interface of InxGa1−xAs (x = 0.5625) with Al0.6875Ga0.3125As0.5Sb0.5 (substrate: GaSb(001)) by ML-HSE06 with spin–orbit coupling (remark: this method failed a lab check) -> electron barrier from the first layer into the second 1.03 eV
interface of ZnxCd1−xSe (x = 0.1875) with InxAl1−xP (x = 0.8125) (substrate: AlP(001)) by ML-HSE06 with spin–orbit coupling (remark: this method failed a lab check) -> electron barrier from the first layer into the second 0.58 eV